Crystal; Symmetry; System; Theory; Ionization energy [eV]
F7FeSe; No. 160; (21-31)-oriented surface, from the bulk band edges; ML-HSE06 hybrid DFT; 10.45
C2CaGe; No. 122; (110)-oriented surface, from the bulk band edges; ML-HSE06 hybrid DFT; 4.09